Q: What does ML-r²SCAN give for monoclinic Al3B4Ge4Sc4 in Pm?
A: The shear modulus G is 82 GPa.

Q: What does an ML model of the study of a defect (r²SCAN, against HSE06's band edges) give for a Pt atom occupying a Mg lattice site (PtMg) in orthorhombic Mn2MgO5 (manganese magnesium oxide) in Pbca (remark: further charges may be stable)?
A: The defect formation energy at mid-gap under the most favorable growth conditions is 0.99 eV.

Q: What does ML-r²SCAN+U give for the (010) surface of CrSn(AsO4)2 in P21/m?
A: The surface energy γ is 0.49 J m⁻².

Q: What does ML-r²SCAN+rVV10 give for the (411) surface plane of cubic Br2CrF5Pb2 in I-43m?
A: The ionization potential (IP) is 6.54 eV.

Q: What does ML-r²SCAN+rVV10 with HSE06 band edges give for P-1 Fe3Al2Si3(001) on P63/mmc Na3P(0001), fit 2?
A: The valence band step from the substrate to the film is 1.09 eV.

Q: What does ML-r²SCAN+rVV10 give for the (21-30) surface plane of hexagonal Ti-Rb compound Ti6Rb7 in P6_3/mmc?
A: The surface energy γ is 0.21 J m⁻².

Q: What does ML-r²SCAN give for rhombohedral Sc-Cu-Co compound Sc2Cu2Co15 in R-3m?
A: The plasma frequency ωp is 3.97 eV.

Task: estimate the ML-DD-RSH-CAM result for the Sr vacancy (VSr) in cubic KSrHgSb (potassium strontium mercury antimonide) in F-43m (remark: further charges may be stable).
Answer: transition level ε(0/-1) measured from the VBM 0.04 eV